Estimated by a model fitted to DFT

ML-r2SCAN+rVV10 gives bcc V(110)/α-Th(111) a work of separation of 3.13 J m-2.